Estimated by a model fitted to DFT

C (Fd-3m), -2 state of interstitially diffusing S, diamond-cubic
functional: surrogate r2SCAN
diffusion barrier: 3.98 eV

rhombohedral LaAlO3 (R-3c), substitutional Nb on the Al sublattice next to an Al interstitial
functional: ML-predicted HSE06
remark: shallow levels aren't counted
distance of the +5/+4 level below the conduction band: 2.19 eV

ZrSiO4, -2 state of C_O + V_O complex, zircon-type
functional: ML-predicted r2SCAN
activation energy for migration: 3.89 eV

zinc-blende AlAs, Hf_Al-K_i pair
functional: ML-estimated HSE06
binding energy for E_F pinned at the conduction band's bottom: 0.27 eV

SnO, diffusing Ta interstitials with charge +3, tetragonal
functional: surrogate r2SCAN
energy barrier for diffusion (excluding formation): 1.19 eV

ferroelectric orthorhombic HfO2, W on the Hf site next to an O interstitial
functional: ML-predicted HSE06
remark: shallow levels aren't counted
-3/-5 ionization level above the VBM: 5.3 eV

GaN, H in interstitial configuration in charge state -1, wurtzite
functional: surrogate HSE06
migration enthalpy: 1.7 eV

cubic Sc2O3 (Ia-3), nearest-neighbor pair of W at a Sc site and an Al_Sc substitution
functional: estimated HSE06
remark: shallow levels aren't counted
E_C − ε(-2/-3): 0.09 eV

α-Al2O3, first-neighbour pair formed by one Cu atom in an interstitial position and substitutional Fe on the Al site
functional: surrogate HSE06
binding energy (positive if they attract) (between neutral defects): 4.57 eV

ZB GaAs, interstitial Co next to interstitial Cu
functional: ML-predicted HSE06
pair binding energy at total charge 0: 0.69 eV

zinc-blende CdTe, Cl_Te-Ni_i complex
functional: estimated HSE06
binding energy at E_F = the conduction band's bottom: 0.22 eV

GaP, interstitial Br atom, q = +3, zinc-blende
functional: surrogate r2SCAN
kinetic barrier to long-range diffusion: 1.68 eV

zincite (ZnO), Mg on the Zn sublattice and interstitial F on neighbouring sites
functional: estimated HSE06
Fermi-level-dependent binding energy at mid-gap: 0.3 eV

β-Ga2O3, B on Ga's site next to S on O's site
functional: estimated HSE06
binding energy in the neutral charge state: 0.69 eV

InGaZnO4 (P2/m), complex of Mg in place of one Ga atom and a F_i interstitial, an ordered alloy
functional: estimated HSE06
remark: shallow levels aren't counted
-1/-2 thermodynamic level (from VBM): 1.45 eV

h-BN, extra, interstitial cobalt atom beside a C_B substitution
functional: estimated HSE06
remark: shallow levels aren't counted
transition level above valence band (-1/-2): 5.43 eV

beta-Si3N4 (P63/m), nearest-neighbor pair of an Y_Si substitution and Ga replacing a N atom
functional: surrogate HSE06
fixed-charge binding energy (q = +1): 2.65 eV

HfZrO4 (Pc), complex of Mg in place of one Zr atom and an extra, interstitial N atom, an ordered alloy
functional: surrogate HSE06
binding energy of the complex formed via Mg_Zr(-1) + N_i(+3) → Mg_Zr–N_i(+2): 2.38 eV

rutile SnO2 (P42/mnm), Ca_Sn-Ga_Sn pair
functional: estimated HSE06
remark: shallow levels aren't counted
energy of the -1/-2 transition above the valence band top: 1.51 eV

wurtzite AlN (P63mc), As substituting for N next to a Ta_Al substitution
functional: ML-predicted HSE06
complex binding energy for total charge -2: 0.97 eV

silicon, Ag_Si-Pt_Si pair
functional: ML-estimated HSE06
remark: shallow levels aren't counted
+1/0 thermodynamic level (from VBM): 0.3 eV

zircon-type HfSiO4, As_O-Ta_Hf pair
functional: surrogate HSE06
binding energy (positive if they attract) (between neutral defects): 3.03 eV

α-quartz SiO2, Ag_Si-Ge_Si pair
functional: estimated HSE06
energy lowering upon pairing, Ag_Si(-1) + Ge_Si(0) → Ag_Si–Ge_Si(-1): 0.29 eV

SiC, Ta(i) in charge state +2, 4H
functional: ML-predicted r2SCAN
long-range migration barrier: 1.95 eV

baddeleyite (ZrO2), I on O's site next to W on Zr's site
functional: ML-estimated HSE06
Fermi-level-dependent binding energy at the conduction band's bottom: 1.04 eV

diamond-cubic Ge (Fd-3m), Ag at a site normally held by Ge next to an interstitial F atom
functional: estimated HSE06
remark: shallow levels aren't counted
-1/-2 level relative to the VBM: 0.47 eV

rutile GeO2, Cr interstitial [0]
functional: ML-estimated HSE06
energy barrier for diffusion (excluding formation): 0.85 eV

c-BAs, K substituting for B adjacent to substitutional Si on the As site
functional: surrogate HSE06
remark: shallow levels aren't counted
thermodynamic -1/-2 level above the valence band: 1.61 eV

CoSi2 (Fm-3m), migration of interstitial helium, fluorite-type
functional: ML-estimated r2SCAN
migration barrier: 0.33 eV

sphalerite ZnSe, boron substituting for zinc next to tantalum in place of one zinc atom
functional: ML-HSE06
remark: shallow levels aren't counted
transition level above valence band (+1/0): 1.94 eV

zinc-blende ZnTe, nearest-neighbor pair of the Zn vacancy and an I atom occupying a Te site
functional: surrogate HSE06
binding energy of the complex formed via I_Te(+1) + v_Zn(-1) → I_Te–v_Zn(0): 0.78 eV

Y2O3 (Ia-3), Te(i) in the +2 charge state, bixbyite
functional: estimated r2SCAN
hopping barrier for long-range diffusion: 1.47 eV